README: all listed values are machine-learned estimates of what the stated method would give and should not be cited as calculations or measurements. Some random noise has been added.

For a system consisting of Hf-ended SrHfO3(010) (orthorhombic perovskite structure) coated with Ni(111), with 3.0e14 Zr atoms per square centimetre at the boundary (remark: this method failed a lab check: a work of adhesion's change between two substrates), the ML-r2SCAN+rVV10 work of adhesion (energy per area to part the interface into relaxed surfaces, leaving the impurity where the energy is lower) is about 2.60 J/m2.
As for the Ba(110)/rock salt-type MgO(001) boundary decorated with a sheet density of 9.5e14 F atoms per cm² (remark: not checked against measurements), the work of separation after relaxation with ML-r2SCAN comes out at 0.43 J/m2.
Modelling an overlayer of TiN(001) on SiO2(0001) (quartz structure) with Cl impurities at 1.2e15 cm⁻² at the buried interface (remark: this method failed a lab check: a work of adhesion's change between two substrates) with ML-r2SCAN+rVV10, one finds that the work of separation after relaxation is 0.2 J/m2.
We consider the Au(001)/Nb2C(01-12) (anti-CdI2 structure) stack with C at an areal density of 11.3 nm^-2 between the layers (remark: this method has passed no lab check, and failed one on pairs that react), for which the ML-r2SCAN+rVV10 relaxed adhesion energy (work per area to split the interface, minimized over which surface keeps the impurity) is 1.4 J/m².
If ML-r2SCAN+rVV10 is used for In(101) deposited over C at 0.62 monolayer coverage on MoN(0001) (δ-MoN structure) (remark: this method has passed no lab check, and failed one on pairs that react), the resulting relaxed work of separation (cost per unit area of detaching the film, with the impurity on the more favourable face) is 1.3 J/m².
In the ML-r2SCAN+rVV10 description of a film of Cd(0001) on lithium niobate-type LiNbO3(11-20) with Ti at an areal density of 4.9 nm^-2 at the interface (remark: this method failed a lab check: a work of adhesion's change between two substrates), the relaxed work of separation is about 0.8 J/m2.
For the Cu(001)/TaN(001) (rock salt structure) boundary decorated with Cr impurities at 6.2e14 cm⁻² (remark: not checked against measurements), the ML-r2SCAN work of separation after relaxation is about 2.91 J/m².
ML-r2SCAN predicts the work of separation (relaxed, with the impurity staying on whichever surface gives the lower energy) for the Re(0001)/ZnO(10-10) (wurtzite structure) junction incorporating H at 9.0 atoms per nm² (remark: not checked against measurements) to be 0.8 J/m2.
Our ML-r2SCAN+rVV10 estimate of the relaxed adhesion energy (work per area to split the interface, minimized over which surface keeps the impurity) for a film of Ta(110) on WSi2(101) (molybdenum disilicide structure) with B impurities at 9.9e14 cm⁻² at the interface (remark: this method has passed no lab check, and failed one on pairs that react) is about 4.72 J/m2.
